# Predictions of a model fitted to DFT for known or invented materials

We ran ML-r2SCAN+rVV10 with HSE06 band edges on an In(101) coating on AlF3(11−20) (rhombohedral trifluoride structure) and found that its n-SBH is 1.14 eV. We ran an ML model of the study of adsorption in HSE06+D4 (starting from r2SCAN+rVV10's structures) on the (102) surface of tetragonal Ir3Bi [P4/mmm] and found that its ΔE_ads(CO) at the HSE06-D4 level is -2.34 eV.